Surrogate-model predictions (not simulated directly):

Calculations on Hf8O [P42/mnm] with ML-DFT-r2SCAN yield a shear elastic modulus of 67 GPa.